At the ML-r2SCAN level, Fe3Os2Si3 in P63/mcm shows a density of 10.5 g/cm³.